Surrogate-model predictions

| Compound | Case | Functional | Remark | Result |
|---|---|---|---|---|
| w-AlN | Mn(Al)-V(N) pair | estimated HSE | shallow levels aren't counted | transition level above valence band (-1/-2) 5.11 eV |
| c-Si | substitutional C neighboring a vanadium interstitial | ML-estimated HSE | shallow levels aren't counted | transition level above valence band (+2/+1) 0.32 eV |